Source of all values: a machine-learned model estimating the named method's output, not calculations or measurements. Some random noise has been added.

Our surrogate HSE06 estimate of the neutral-state binding energy for the first-neighbour pair formed by Bi occupying one Se site and substitutional Ru on the Mo site in monolayer MoSe2 is 1.4 eV.
System: substitutional B on the Si site next to the Br-on-C substitution in SiC (P63mc); functional: surrogate HSE06; defect binding energy (pair and separate parts all uncharged, positive means bound): about 4.7 eV.
Our surrogate HSE06 estimate of the pairwise binding energy for monolayer MoSe2 containing the Br_Se substitutional defect and substitutional Al on the Mo site as nearest neighbours (remark: all defects neutral) is 1.81 eV.
Entry for Fe on the Zn sublattice and the Zn monovacancy on neighbouring sites in ZnS (F-43m): surrogate HSE06 pairing energy (isolated neutral defects minus neutral pair, positive if bound) = 3.66 eV.
We report the surrogate HSE06 defect-pair binding energy for one C atom in place of a host Ti atom as a nearest neighbour of an interstitial N atom in rutile TiO2 (remark: all defects neutral) as about 1.27 eV.
We consider the H_i defect taken up by the W monovacancy in WS2 (P63/mmc), for which the surrogate HSE06 neutral-pair binding energy (positive when the pair is more stable than its separate neutral parts) is 2.3 eV.
The neutral-pair binding energy (positive when the pair is more stable than its separate neutral parts) that surrogate HSE06 assigns to a single Bi atom replacing Mo next to a single Sb atom replacing Mo in monolayer MoTe2 is 1.0 eV.
With surrogate HSE06, the binding energy (energy released when two neutral defects form a neutral pair) for a single As vacancy in In0.5Ga0.5As, with In and Ga in alternate (001) planes (the real alloy is mostly random) after capturing the Mo_i defect is 2.0 eV.
The surrogate HSE06 neutral binding energy (referenced to the two isolated neutral defects, positive if pairing is favoured) for a single Ti interstitial and Te substituting for F side by side in CaF2 (Fm-3m) is 5.7 eV.
With surrogate HSE06, the neutral complex binding energy for a single Cl interstitial captured by a vacancy left by a missing Ga atom in zinc-blende GaP is 3.08 eV.
In the surrogate HSE06 description of In substituting for Mo and a single Ca atom replacing Mo side by side in monolayer MoS2, the binding energy (drop in energy from two distant neutral defects to one neutral pair) is 0.70 eV.
Surrogate HSE06 predicts the pairwise binding energy for a complex of Bi substituting for P and Si substituting for Ga at nearest-neighbour separation in GaP (remark: all defects neutral) to be 0.70 eV.
The surrogate HSE06 result for the defect-pair binding energy of tetragonal SrTiO3 containing the Cr_Sr substitutional defect and the F_i defect as nearest neighbours (remark: all defects neutral) is 4.8 eV.
Note that the surrogate HSE06 defect-pair binding energy (all species neutral, positive for attraction) for the nearest-neighbour configuration of Al at a site normally held by In and an empty O lattice site in InGaZnO4 is -0.15 eV.
[surrogate HSE06] The pair binding energy (energy of the isolated neutral defects minus that of the neutral pair) for a defect pair in θ-Al2O3 with Sn on the Al sublattice next to Te on the O sublattice is -0.5 eV.
